Note: every value here is a machine-learned estimate of the named method's result; none was calculated or measured. Some random noise has been added.

For the neutral-state binding energy for the nearest-neighbour pair of Si substituting for O and the F_O substitutional defect in cuprite Cu2O, the estimated HSE06 value is about 2.0 eV.
The predicted dopant segregation energy (positive if the dopant prefers the semiconductor interior to every interface site) for an interface between W and Si(111) containing the In_Si substitutional defect (remark: an idealized interface), using estimated r2SCAN, is -0.8 eV.
If you need the pair binding energy (energy of the isolated neutral defects minus that of the neutral pair) for the Sr-on-Hf substitution as a nearest neighbour of the Si vacancy in hafnon, HfSiO4, estimated HSE06 gives 2.3 eV.
Estimated r2SCAN puts the energy of segregation (dopant at the optimal interface site minus dopant in the semiconductor) for one Cl atom in an interstitial position sitting between the NiSi2 (fluorite type) film and the Ge(110) surface (remark: an idealized interface) at about -1.7 eV.
With exchange and correlation described by estimated r2SCAN, the relaxed film-substrate work of separation for AgMg(110) on W2B(101) (CuAl2 structure) with F at a coverage of 0.44 ML trapped beneath the film (remark: not checked against measurements) is 1.1 J/m².
With estimated HSE06, the pair binding energy (neutral charge states, negative if unbound) for Sb occupying one B site and an extra Mo atom between lattice sites side by side in BAs (F-43m) is -0.20 eV.
The estimated r2SCAN value of the dopant segregation energy (positive if the dopant prefers the semiconductor interior to every interface site) for a single Pd interstitial at the buried interface of ScSb-covered Ge(001) (remark: an idealized interface) is -1.8 eV.
The estimated HSE06 value of the neutral-pair binding energy for the nearest-neighbour pair of interstitial Na and Si at a site normally held by O in θ-Al2O3 is 2.26 eV.
The predicted pairing energy (isolated neutral defects minus neutral pair, positive if bound) for the first-neighbour pair formed by the Sb_Ge substitutional defect and one Au atom in an interstitial position in quartz-type GeO2, using estimated HSE06, is about 2.9 eV.
The estimated HSE06 pair binding energy (neutral charge states, negative if unbound) for the nearest-neighbour configuration of Bi on the Si sublattice and an interstitial Hf atom in silicon is 0.39 eV.
